README: all listed values are machine-learned estimates of what the stated method would give and should not be cited as calculations or measurements. Some random noise has been added.

Here the interfacial segregation energy (energy at the preferred interface site, taking the semiconductor interior as zero) for the ScRu/Si(111) heterointerface hosting the Te_Si substitutional defect (remark: an idealized interface) is given by ML-estimated r2SCAN as -1.5 eV.
The value we adopt for the ML-estimated r2SCAN segregation energy per dopant atom of YRh on Si(111) with the F interstitial at the interface (remark: an idealized interface) is about -1.1 eV.
The table lists the ML-estimated r2SCAN dopant segregation energy (positive if the dopant prefers the semiconductor interior to every interface site) for the Na interstitial located at the SiGe(001)/Au boundary (remark: an idealized interface) as -2.10 eV.
In the ML-estimated r2SCAN description of the Nb_i defect placed at the TaNi3-on-Si(001) interface (remark: an idealized interface), the interface segregation energy (referenced to the dopant inside the semiconductor, negative if the best interface site attracts it) is -2.5 eV.
ML-estimated r2SCAN predicts the segregation energy per atom (most stable interface position minus a position inside the semiconductor) for one Cr atom in an interstitial position at the V3Pt/Si(111) interface (remark: an idealized interface) to be -1.88 eV.
With the ML-estimated r2SCAN functional, the segregation energy per atom (most stable interface position minus a position inside the semiconductor) for the Bi_Si substitutional defect at the plane of contact between Tm and SiGe(110) (remark: an idealized interface) works out to about -1.86 eV.
Checked the ML-estimated r2SCAN interface segregation energy (referenced to the dopant inside the semiconductor, negative if the best interface site attracts it) for the NiSi2/Ge(111) heterointerface hosting In on the Ge sublattice (remark: an idealized interface) and got -0.5 eV.
According to ML-estimated r2SCAN, the energy of segregation (dopant at the optimal interface site minus dopant in the semiconductor) for the O interstitial sitting between the LaGe (relaxed from COD 7222537) film and the SiGe(110) surface (remark: an idealized interface) equals -3.75 eV.
In the ML-estimated r2SCAN description of substitutional Sb at the Si(001) face beneath a layer of VRh (remark: an idealized interface), the segregation energy per atom (most stable interface position minus a position inside the semiconductor) is -0.8 eV.
ML-estimated r2SCAN puts the best-site segregation energy (interface minus semiconductor interior) for a single N interstitial located at the Si(111)/BaGe (relaxed from COD 2311050) boundary (remark: an idealized interface) at -1.83 eV.
The ML-estimated r2SCAN data give the bulk-to-interface transfer energy (dopant energy at the best interface site minus that in the semiconductor) for interstitial C at the buried interface of NiP-covered Si(110) (remark: an idealized interface) as -1.86 eV.
The ML-estimated r2SCAN value of the bulk-to-interface transfer energy (dopant energy at the best interface site minus that in the semiconductor) for substitutional Al on the Si site in the interfacial region of YC2 (relaxed from COD 1532420)/Si(110) (remark: an idealized interface) is -1.57 eV.
